Estimates, from a fitted model

Each compound, then its ML-estimated electron affinity [eV]
SrBaS2 1.85
NaBa2AlC4N8 0.83
B0.8Te0.2 3.37
SnH5CCl1.46Br1.54N2 3.53
MgBa2As2 2.09
TeSn3FeSe6 4.60
GeH5CI3N2 [Amm2] 3.90
LiSr2GaC4N8 1.41